Neural-network predictions for materials that may not exist (not calculations)

[ML-r2SCAN meta-GGA] Au₂La₆NNi (P1̄, no. 2): highest plasma frequency = 2.2 eV
[ML-r2SCAN+rVV10] Sc₃Se₄ (Fmmm, no. 69): daylight through a 10 nm film = 66 %